Learned estimates of DFT results for materials that may not exist.

When MgNa2(CO3)2 [P-3] is calculated with ML-r2SCAN and r2SCAN+rVV10, the optical dielectric constant is 2.42.

We ran ML-HSE06 on potassium sodium titanium oxide (KNaTiO3) [C2, monoclinic] and found that its optical dielectric constant is 2.91.

When K2SnBr6 [P4/mnc] is calculated with ML-HSE06, the optical dielectric constant is 3.31.

When potassium radium oxide (K2RaO4) [I4_1/amd, tetragonal] is calculated with ML-r2SCANh, the optical dielectric constant is 2.76.

We ran ML-HSE06 on C9H6O8Pb2 [P-1, triclinic] and found that its optical dielectric constant is 3.30.

When ordered Ba0.5Ca0.5Se [R3m, rhombohedral] is calculated with ML-HSE06, the optical dielectric constant is 4.91.

When silver samarium telluride (AgSmTe2) [P-3m1, trigonal] is calculated with ML-r2SCAN and r2SCAN+rVV10, the optical dielectric constant is 10.9.

We ran ML-r2SCAN on strontium magnesium tantalum oxide (Sr3MgTa2O9) [Cm, monoclinic] and found that its optical dielectric constant is 4.05.

When Zr3Ni12MoO21 [P2] is calculated with ML-r2SCAN+U and HSE06, the optical dielectric constant is 4.88.

When CoPtGa2O6 [P1] is calculated with ML-HSE06, the optical dielectric constant is 5.16.

When CuCd2AlSe4 [I-42m] is calculated with ML-r2SCAN, the optical dielectric constant is 6.94.

When ordered MoS1.5Se0.5 [P6_3/mmc, hexagonal] is calculated with ML-r2SCAN, the high-frequency dielectric constant ε_∞ (r2SCAN) is 12.0.

When Li6Y2Ag3Sb3P10 [P3] is calculated with ML-HSE06, the optical dielectric constant is 10.9.

When calcium copper oxide (Ca4Cu2O7) [P2_1/c, monoclinic] is calculated with ML-HSE06, the optical dielectric constant is 5.35.

When Ti3Ge3Bi4SeO17 [P1, triclinic] is calculated with ML-HSE06, the optical dielectric constant is 4.92.

We ran ML-HSE06, on the structure from r2SCAN+rVV10 on magnesium manganese sulfide (MgMnS2) [Pmn2_1, orthorhombic] and found that its optical dielectric constant is 4.35.

We ran ML-r2SCAN on ordered Mg0.2Zn0.8O [P3m1, trigonal] and found that its optical dielectric constant is 4.04.

We ran ML-HSE06 on lithium manganese titanium fluoride (LiMnTiF6) [C2/m, monoclinic] and found that its optical dielectric constant is 2.20.

We ran ML-HSE06 on Sr2Ba2P2O [I4/mmm, tetragonal] and found that its optical dielectric constant is 6.56.

We ran ML-HSE06 on hafnium titanium oxide (Hf2TiO6) [P4_2/nmc, tetragonal] and found that its optical dielectric constant is 4.78.

When Y4MnOS6 [P6_3mc, hexagonal] is calculated with ML-r2SCAN and PBEsol+U, the optical dielectric constant is 7.58.

We ran ML-r2SCAN on AlVO4 [C2/m] and found that its optical dielectric constant is 4.79.

When Mg5Be6Cu4Te9Se6 [Imm2, orthorhombic] is calculated with ML-r2SCAN, the high-frequency dielectric constant ε_∞ (r2SCAN) is 7.36.

We ran ML-HSE06 on ordered Al3AsSe1.8S1.2 [P2/c, monoclinic] and found that its optical dielectric constant is 5.53.

When Cs2Ba3TiCu3O6 [P2_1, monoclinic] is calculated with ML-HSE06, on the structure from r2SCAN+U, the optical dielectric constant is 4.26.

When In3Ir7Pd2S17 [P1] is calculated with ML-r2SCAN, the high-frequency dielectric constant ε_∞ (r2SCAN) is 14.2.

We ran ML-HSE06 on sodium lithium telluride (NaLiTe) [P2/m, monoclinic] and found that its optical dielectric constant is 4.59.

When titanium vanadium oxide (Ti3V2O9) [C2/c, monoclinic] is calculated with ML-r2SCAN+U and HSE06, the optical dielectric constant is 5.96.

When Na2TeMo3W2O16 [Aea2, orthorhombic] is calculated with ML-r2SCAN, the high-frequency dielectric constant ε_∞ (r2SCAN) is 4.95.

We ran ML-PBE0 on Ca2Br3F13 [P-1] and found that its optical dielectric constant is 2.20.

When silver aluminum telluride (AgAlTe2) [I4/mcm, tetragonal] is calculated with ML-r2SCAN, the optical dielectric constant is 8.7.

When zirconium tin chloride (ZrSn2Cl8) [C2/m, monoclinic] is calculated with ML-HSE06, the optical dielectric constant is 3.84.